Estimates from a network trained on simulations for possibly hypothetical materials (not simulated directly):

crystal  method  remark  formation energy per atom (E_form) [eV/atom]
amorphous B59Si41 oxynitride with 50% N  ML-r²SCAN+rVV10  a learned potential made the glass  -1.76
amorphous Hf75Ni25 oxynitride with 22% N  ML-r²SCAN+rVV10  a learned potential made the glass  -2.92
amorphous aluminum-hafnium-scandium (73 at.% Al, 16 at.% Hf and 11 at.% Sc)  ML-DFT (r2SCAN)  a learned potential made the glass  -0.18
amorphous Si74Hf18Zr8 oxide  ML-r²SCAN+rVV10  a learned potential made the glass  -3.12
amorphous La18.9Sc15.7Hf10.3O19.8N35.2  ML-r²SCAN+rVV10  a learned potential made the glass  -2.40
amorphous hafnium-antimony-tellurium-selenium (10 at.% Hf, 14 at.% Sb, 66 at.% Te and 10 at.% Se)  ML-r²SCAN+rVV10  a learned potential made the glass  -0.16
amorphous Fe9P  ML-DFT (r2SCAN)  a learned potential made the glass  0.00
amorphous La82Hf15Ni3 oxide  ML-r²SCAN+rVV10  a learned potential made the glass  -3.67
amorphous silver-sulfur (45 at.% Ag and 55 at.% S)  ML-r²SCAN+rVV10  a learned potential made the glass  0.02
amorphous Zn-Si-O (cation ratio Zn:Si = 67:33)  ML-r²SCAN+rVV10  a learned potential made the glass  -2.16
amorphous Hf66Zr20Y14 oxide  ML-r²SCAN+rVV10  a learned potential made the glass  -3.75
amorphous Al49Ge30Si15Ti6 oxide  ML-r²SCAN+rVV10  a learned potential made the glass  -2.67
amorphous arsenic-antimony-tellurium (22 at.% As, 21 at.% Sb and 57 at.% Te)  ML-r²SCAN+rVV10  a learned potential made the glass  0.07
amorphous Si-Zn-O (cation ratio Si:Zn = 74:26)  ML-r²SCAN+rVV10  a learned potential made the glass  -2.68
amorphous (Zr0.61Ge0.22Hf0.17)O2  ML-r²SCAN+rVV10  a learned potential made the glass  -3.25
amorphous Nb-Ti-Si-O (cation ratio Nb:Ti:Si = 53:29:18)  ML-r²SCAN+rVV10  a learned potential made the glass  -2.98
amorphous phosphorus-sulfur (31 at.% P and 69 at.% S)  ML-r²SCAN+rVV10  a learned potential made the glass  -0.13
amorphous germanium-arsenic-tellurium-selenium (43 at.% Ge, 13 at.% As, 30 at.% Te and 14 at.% Se)  ML-r²SCAN+rVV10  a learned potential made the glass  0.03
amorphous Zr-doped La2O3 (12 cation % Zr)  ML-r²SCAN+rVV10  a learned potential made the glass  -3.68
amorphous P-Bi-La-O (cation ratio P:Bi:La = 51:26:23)  ML-r²SCAN+rVV10  a learned potential made the glass  -2.55
amorphous germanium-tellurium-selenium-sulfur (28 at.% Ge, 12 at.% Te, 30 at.% Se and 30 at.% S)  ML-r²SCAN+rVV10  a learned potential made the glass  -0.18
amorphous (Si0.6Te0.4)O2  ML-r²SCAN+rVV10  a learned potential made the glass  -2.19
amorphous Fe47Ni29P24  ML-DFT (r2SCAN)  a learned potential made the glass  -0.21
amorphous Si16.6Al13.3B6.9Zr3.6O37.6N22.1  ML-r²SCAN+rVV10  a learned potential made the glass  -2.28
amorphous Mo52Ta48 oxide  ML-r²SCAN+rVV10  a learned potential made the glass  -2.64
amorphous Pb/Ti-doped Al2O3 (9 cation % Pb and 3 cation % Ti)  ML-r²SCAN+rVV10  a learned potential made the glass  -3.10
amorphous tungsten-zirconium-copper-cobalt (45 at.% W, 35 at.% Zr, 17 at.% Cu and 3 at.% Co)  ML-DFT (r2SCAN)  a learned potential made the glass  0.22
amorphous Ti33N50Zr17  ML-DFT (r2SCAN)  a learned potential made the glass  -1.65
amorphous Sn69Ge20In11 oxide  ML-r²SCAN+rVV10  a learned potential made the glass  -1.72
amorphous Si92Ni8 oxide  ML-r²SCAN+rVV10  a learned potential made the glass  -2.93
amorphous Si33B5.4O37N24.7  ML-r²SCAN+rVV10  a learned potential made the glass  -2.05
amorphous N58Hf37La5 oxide  ML-r²SCAN+rVV10  a learned potential made the glass  -2.33